Estimated by a model fitted to DFT

- α-Al2O3 (R-3c), nearest-neighbour pair of Li at a site normally held by Al and a single N atom replacing O: surrogate HSE06 Fermi-level-dependent binding energy at the valence band's top 3.41 eV
- bulk 2H-WSe2, Li_W substitution paired with Sb in place of one W atom: ML-estimated HSE06 pair binding energy for a Fermi level at the valence band's top 0.81 eV
- wurtzite GaN (P63mc), first-neighbour pair formed by a single F interstitial and an extra Fe atom between lattice sites: estimated HSE06 binding energy (positive if they attract) (F_i(-1) + Fe_i(0) → F_i–Fe_i(-1)) 0.47 eV
- β-Si3N4, interstitial Si beside P at a Si site: estimated HSE06 binding energy for P_Si(-1) + Si_i(0) → P_Si–Si_i(-1) 4.08 eV
- α-quartz SiO2 (P3221), substitutional F on the O site adjacent to the Te_O substitutional defect: ML-estimated HSE06 pair binding energy at total charge +3 -0.76 eV
- monoclinic HfO2, substitutional I on the O sublattice next to Sr in place of one Hf atom: ML-predicted HSE06 energy lowering upon pairing, I_O(+1) + Sr_Hf(0) → I_O–Sr_Hf(+1) 2.3 eV
- bixbyite Sc2O3, complex of Ga on the Sc site and a C interstitial: estimated HSE06 energy released by the reaction Ga_Sc(0) + C_i(+2) → Ga_Sc–C_i(+2) 1.1 eV
- zinc-blende ZnS, nearest-neighbor pair of a Na interstitial and a Be atom at an interstitial site: ML-predicted HSE06 binding energy (positive if they attract) (Be_i(0) + Na_i(+1) → Be_i–Na_i(+1)) 0.29 eV
- 4H-SiC, S substituting for C next to W in place of one Si atom: ML-HSE06 binding energy (attraction positive) for S_C(0) + W_Si(0) → S_C–W_Si(0) 1.66 eV
- wurtzite ZnO (P63mc), N at an interstitial site in the first coordination shell of one F atom in an interstitial position: surrogate HSE06 binding energy with pair and constituents neutral 1.95 eV
- zinc-blende GaP, nearest-neighbour configuration of substitutional Te on the P site and one Mn atom in an interstitial position: estimated HSE06 binding energy (positive if they attract) (Te_P(+1) + Mn_i(+1) → Te_P–Mn_i(+2)) -0.32 eV
- monoclinic ZrO2, interstitial Be next to substitutional Ti on the Zr site: ML-estimated HSE06 complex binding energy for total charge 0 1.16 eV